Surrogate-model predictions for materials that may not exist (not simulated directly).

La$_2$PdAu$_3$ intermetallic (Pmm2) / ML-DFT-r2SCAN / elastic constant (C12) 78 GPa
Y4Sn2Te (R-3m) / ML-DFT-r2SCAN / elastic constant (C12) 38 GPa
Pt5Ga3 (Pmmm) / ML-DFT-r2SCAN / elastic constant (C12) 180 GPa
Cr$_3$GeLiMgO$_{16}$Sr$_6$ (C2/m) / ML-DFT-r2SCAN / elastic constant (C12) 86 GPa
GeInPt$_2$Y (P2/c) / ML-DFT-r2SCAN / elastic constant (C12) 98 GPa
rhodium uranium selenide RhUSe$_3$ (Pnma) / ML-DFT-r2SCAN / elastic constant (C12) 61 GPa
Au$_3$Pt$_{12}$Sc$_4$Sr$_6$Zn$_9$ (P-4m2) / ML-DFT-r2SCAN / elastic constant (C12) 77 GPa
Sr$_3$Zn$_8$ intermetallic (Immm) / ML-DFT-r2SCAN / elastic constant (C12) 33 GPa
As$_{12}$NbO$_{20}$ (I23) / ML-DFT-r2SCAN / elastic constant (C12) 13 GPa
cesium rubidium tin fluoride Cs$_2$RbSn$_2$F$_7$ (C2/m) / ML-DFT-r2SCAN / elastic constant (C12) 13 GPa
LaScPd intermetallic (P4/nmm) / ML-DFT-r2SCAN / elastic constant (C12) 52 GPa
Hf$_3$Pt$_4$Al$_7$ intermetallic (C2/m) / ML-DFT-r2SCAN / elastic constant (C12) 116 GPa
YNi4Ga8 (I4/mmm) / ML-DFT-r2SCAN / elastic constant (C12) 78 GPa
TiAlSiPd8 (Immm) / ML-DFT-r2SCAN / elastic constant (C12) 155 GPa
ScTbMg$_4$ intermetallic (F-43m) / ML-DFT-r2SCAN / elastic constant (C12) 29 GPa
As$_2$Ca$_2$Co$_2$Mg (C2/m) / ML-DFT-r2SCAN / elastic constant (C12) 33 GPa